Learned estimates of DFT results for possibly hypothetical materials (not calculations).

Hf7PdS16 (space group P1) | ML-DFT-r2SCAN | bulk modulus: 35 GPa
SrHF (strontium hydride fluoride) (space group P4/nmm) | ML-r²SCAN+rVV10 | bulk modulus: 58 GPa
Ca2Ni4Ga3Sn (space group P-4m2) | ML-DFT-r2SCAN | bulk modulus: 94 GPa
Cu8Ir2Au3F12 (space group Pmmm) | ML-DFT-r2SCAN | bulk modulus: 77 GPa
Nb12Al32Sb3Pd14Au (space group Fm-3m) | ML-r²SCAN+rVV10 | bulk modulus: 157 GPa
SnHAsO4 (space group P21/c) | ML-r²SCAN+rVV10 | bulk modulus: 33 GPa
RbMnBr3·2H2O (space group P-1) | ML-r²SCAN+U | bulk modulus: 16 GPa
Y4NiPt3 (space group Pmma) | ML-DFT-r2SCAN | bulk modulus: 104 GPa
TiV2Ru (space group Immm) | ML-DFT-r2SCAN | bulk modulus: 211 GPa
LaGdAg2S4 (space group Pc) | ML-DFT-r2SCAN | bulk modulus: 64 GPa
ScHfCuAl3 (space group R-3m) | ML-DFT-PBEsol | bulk modulus: 117 GPa
Sc4C2N (space group R-3m) | ML-r²SCAN+rVV10 | bulk modulus: 115 GPa
NaCuMnSe2 (space group P3m1) | ML-DFT-r2SCAN | bulk modulus: 44 GPa
Nb4W3Zn (space group Im-3m) | ML-DFT-r2SCAN | bulk modulus: 218 GPa
KUH2Br8 (space group C2/m) | ML-r²SCAN+rVV10 | bulk modulus: 10 GPa
gaspéite (nickel carbonate) | ML-DFT-r2SCAN | bulk modulus: 147 GPa